Estimates from a network trained on simulations (not first-principles results)

GaN(10−10) (wurtzite type) with an Os(0001) overlayer
functional: ML-r2SCAN+rVV10
remark: this method failed a lab check
adhesion energy W_ad (capped at twice the metal's surface energy): 2.44 J m⁻²

SrCdGa6 [P4/mmm]
functional: ML-r2SCAN
intensity reflection coefficient at 450 nm: 63.8 %

Hf7Mg21Ga4Pd8 [Pmmm]
functional: ML-r2SCAN
imaginary part of the dielectric constant at a wavelength of 633 nm: 21.6

Y6PdBr10 [P-1], at 300 K
functional: ML-r2SCAN+rVV10
lattice component of thermal conductivity (κ_l): 0.83 W m-1 K-1

Pt3HfPd2 [P4/mmm]
functional: ML-r2SCAN
longitudinal sound velocity v_L: 4.39 km/s

Mg2N [R-3m]
functional: ML-r2SCAN
r.m.s. Fermi speed: 7.73 ×10⁵ m/s

Ca7NbGe14Pt17 [P-1]
functional: ML-r2SCAN
stiffness matrix element C12: 94 GPa

ScIr3Ga2 [Cmmm]
functional: ML-r2SCAN
stiffness matrix element C44: 97.3 GPa

Ag5PtAu2 [Pbam]
functional: ML-r2SCAN
imaginary part of the dielectric constant at a wavelength of 633 nm: 10.3

amorphous Al0.63B0.2Si0.1Ta0.07O1.62
functional: ML-r2SCAN+rVV10
remark: a learned potential made the glass
bond length (mean): 1.746 Å

Mn2HgCa [P4/mmm]
functional: ML-r2SCAN
abs(P(E_F)): 0.0 %

CsI(SO4)2 [P21/c]
functional: ML-r2SCAN shifted to the HSE06 gap
RI at 589 nm: 1.76

rhombohedral NaYS2(10-14) on a hexagonal MoSe2(0001) substrate
functional: ML-r2SCAN+rVV10 with HSE06 band edges
barrier height for electrons going from the substrate to the film: 1.32 eV

YIn2O4Br [P4/mmm], for T = 300 K
functional: ML-r2SCAN
lattice contribution to the thermal diffusivity: 3.59 mm²/s

HfCo2Si2 [I4/mmm]
functional: ML-r2SCAN
⟨ω_ph⟩: 276 cm-1

RbLi(NH2)2 [P6_222]
functional: ML-r2SCAN
Fröhlich electron-phonon coupling parameter for holes: 10.6

Sn2LaBiO6 [P2_1/c], for T = 300 K
functional: ML-r2SCAN
median τ of heat-carrying phonons: 8.1 ps

NbBe13 [Fm-3c]
functional: ML-r2SCAN
remark: probably metallic, and in good metals electrons carry most of the heat
minimum lattice thermal conductivity κ_min: 3.06 W m-1 K-1

TiNiSi [P-62m]
functional: ML-r2SCAN
dip reflectance: 46.7 %

Mg2ScNbTe2O10 [R3m]
functional: ML-r2SCAN shifted to the HSE06 gap
static refractive index n(0): 2.06

Zn2Al2O5 [I2_12_12_1]
functional: ML-r2SCAN
stiffness matrix element C13: 147 GPa

LuNiIn [P-62m]
functional: ML-r2SCAN
lowest-energy plasmon: 13.6 eV

C32H20Br4Cu2N2O8 [C2/m]
functional: ML-r2SCAN+rVV10
estimated direct band gap deformation potential ∂E_g,dir/∂ln V: 0.27 eV

C12F12Cl2B2Cd [P21/m]
functional: ML-r2SCAN
non-SOC r2SCAN band gap: 3.46 eV